Estimates from a network trained on simulations for known or invented materials.

When a film of hexagonal AlB<sub>2</sub>(10-11) on stannite Ag<sub>2</sub>ZnSnS<sub>4</sub>(001) is calculated with ML-r²SCAN+rVV10, the interface dipole Δ is -0.09 eV. We ran ML-r2SCAN meta-GGA on MnRhGe [Pnma] and found that its figure of merit ρ<sub>0λ</sub> is 26.0 ×10⁻¹⁶ Ω m².